Estimates for ideal, clean interfaces

formula; functional; remark; result
V(110) coating on TiSi(210) (FeB structure); ML-r2SCAN+rVV10; this method has passed no lab check, and failed one on pairs that react; interfacial cleavage energy 4.13 J/m²
rhombohedral KTbS₂(101̄4)/rhombohedral Cs₂O(101̄4) interface; ML-r2SCAN+rVV10; -; work of separation (WoS) 0.7 J/m²
Ir(111) coating on Ta-ended Ta₂B(001) (CuAl2 structure); ML-r2SCAN+rVV10; this method has passed no lab check, and failed one on pairs that react; interfacial cleavage energy 6.14 J/m²
orthorhombic Cr₃C₂(001)/trigonal BaZnO₂(011̄2) interface; ML-r2SCAN+rVV10; this method failed a lab check: work of separation; work of separation (WoS) 2.06 J/m²
rhombohedral ZnPdF₆(011̄2)/hexagonal LiO(112̄0) interface; ML-r2SCAN+rVV10; -; work of separation (WoS) 1.83 J/m²
I4/mmm Sr2TiO4(001) on F-43m ZnS(110); ML-r2SCAN+rVV10; -; work of separation (WoS) 0.63 J/m²
Sr(111) coating on TiC(001) (rock salt structure); ML-r2SCAN+rVV10; this method has passed no lab check, and failed one on pairs that react; interfacial cleavage energy 1.4 J/m²
CuZn(110) coating on LaAlO₃(101̄0) (rhombohedral perovskite structure); ML-r2SCAN+rVV10; this method failed a lab check: a work of adhesion's change between two substrates; interfacial cleavage energy 0.82 J/m²
P4/mbm Nb3Si2(110) on Imm2 Cu2SnTe3(010); ML-r2SCAN+rVV10; -; work of separation (WoS) 2.48 J/m²
rhombohedral MoS₂(0001)/trigonal CaMg₂N₂(0001) interface; ML-r2SCAN+rVV10; -; work of separation (WoS) 0.57 J/m²
hexagonal Co(0001)/orthorhombic SrCaSn(100) interface; ML-r2SCAN+rVV10; this method failed a lab check: work of separation; work of separation (WoS) 1.47 J/m²
TiAl3-type NbGa₃(101)/rhombohedral Pt₂Te₃(0001) interface; ML-r2SCAN+rVV10; -; work of separation (WoS) 1.26 J/m²
Sr(111) on TiO2-ended SrTiO3(001) (cubic perovskite structure); ML-r2SCAN+rVV10; this method failed a lab check: a work of adhesion's change between two substrates; interfacial cleavage energy 2.09 J/m²
TiSi₂(111) (Fddd)/rhombohedral SrZrN₂(101̄4) interface; ML-r2SCAN+rVV10; this method failed a lab check: work of separation; work of separation (WoS) 1.25 J/m²
C2/m Ni3Sn4(001) on I-42d MgGeAs2(001); ML-r2SCAN+rVV10; this method failed a lab check: work of separation; work of separation (WoS) 1.5 J/m²
Fm-3m Ir2P(100) on Pm-3m BaNbO3(100); ML-r2SCAN+rVV10; -; work of separation (WoS) 4.29 J/m²
B2 LiTl(100)/γ-Ni(100) interface; ML-r2SCAN+rVV10; -; work of separation (WoS) 2.7 J/m²
Cd(0001) coating on Sr-ended SrHfO₃(101) (orthorhombic perovskite structure); ML-r2SCAN+rVV10; this method failed a lab check: a work of adhesion's change between two substrates; interfacial cleavage energy 0.68 J/m²
Pb(111) coating on W-ended WC(0001) (tungsten carbide structure); ML-r2SCAN+rVV10; this method has passed no lab check, and failed one on pairs that react; interfacial cleavage energy 2.6 J/m²
TaN(101̄0) (P6̄2m)/hexagonal LiO(112̄0) interface; ML-r2SCAN+rVV10; this method failed a lab check: work of separation; work of separation (WoS) 5.95 J/m²
Cd(0001) coating on NaCl(110) (rock salt structure); ML-r2SCAN+rVV10; this method failed a lab check: a work of adhesion's change between two substrates; interfacial cleavage energy 0.34 J/m²
hexagonal Hf(0001)/hexagonal Y₅Ge₃(0001) interface; ML-r2SCAN+rVV10; -; work of separation (WoS) 2.9 J/m²
hexagonal TiB₂(101̄1)/anti-ThCr2Si2-type La₂BiO₂(103) interface; ML-r2SCAN+rVV10; -; work of separation (WoS) 1.52 J/m²
Fm-3m InTe(110) on R-3m PtCoO2(01-12); ML-r2SCAN+rVV10; -; work of separation (WoS) 1.31 J/m²